Estimates for ideal, clean interfaces

Crystal & Theory & Remark & Work of separation [J m⁻²] \\
\hline
Fm-3m Ag(100) on Pbam Ru5Si3(010) & ML-r2SCAN+rVV10 & - & 2.45 \\
Sn(100) on LaPO4(001) (monazite structure) & ML-r2SCAN+rVV10 & this method failed a lab check: a work of adhesion's change between two substrates & 0.46 \\